Rough figures, taken from calculations and perturbed at random.

The table lists the approximate r2SCAN highest TS energy among impurity hops for vacancy-mediated vanadium diffusion on the Ni sublattice in orthorhombic nickel monosilicide (Pnma, #62) (remark: The search reached its limit of time before it had tried every likely hop, so a lower path is likelier than usual) as 1.82 eV.
Within the approximate HSE06 approximation, the metastable (+2/+1) thermodynamic transition level below the conduction band edge for a pair made of S at the O position and Ti at the Ga position (SO–TiGa) in monoclinic gallium oxide takes the value about 3.21 eV.
The highest TS energy among impurity hops that approximate r2SCAN assigns to In migration by the vacancy mechanism in Ni (Fm-3m, fcc, on Ni's site, paired with a vacancy of Ni) is about 0.43 eV.
When the Pd impurity in Ag at T = 450 K is treated with approximate r2SCAN, the lowest site segregation energy ΔE_seg is 0.11 eV.
Our approximate r2SCAN estimate of the band offset shift (Si0.75Ge0.25 − Si) for the Si0.75Ge0.25/Si(001) heterostructure with an interfacial Ge or Si atom replaced by C (impurity sheet density 0.42×10¹⁴ cm⁻²) (remark: the alloy is an ordered stand-in) is 0.0 eV.
According to approximate r²SCAN+rVV10 with HSE06 band edges, the electron barrier from the substrate into the film for sulvanite-type Cu3TaTe4(100) with a tetragonal Cu2HgSiTe4(001) overlayer equals -0.69 eV.
For a system consisting of a pair made of N at the O position and Zn at the Sn position (NO–ZnSn) in rutile tin dioxide (P42/mnm, #136), the approximate HSE06 association energy (positive = bound) for neutral pair from neutral constituents is 2.59 eV.
Method: approximate r2SCAN; property: interface segregation energy with respect to a bulk-like site in GaN; structure: substitutional B on the Al or Ga site at the AlN/GaN(0001) heterointerface (impurity sheet density 2.85×10¹⁴ cm⁻²); value: -0.11 eV.
